Surrogate-model predictions

formula  theory  work of separation [J m⁻²]
cubic C(111)/rhombohedral NaNO₃(0001) junction  surrogate r2SCAN+rVV10  1.74